{"formula": "Cs2RbInBiAs", "sg": "P-1", "xc": "ML-r²SCAN+rVV10 shifted to the HSE06 gap", "n(0)": 2.8}
{"formula": "rubidium aluminum tungstate (RbAlW₂O₈)", "sg": "#164", "xc": "ML-r²SCAN shifted to the HSE06 gap", "n(0)": 1.8}